Machine-learning estimates for real and hypothetical materials

ML-r2SCAN+rVV10 run on Nb-ended aluminium diboride-type NbB2(0001)–Pd(111) interface (remark: this method failed a lab check) finished: work of separation = 5.49 J/m2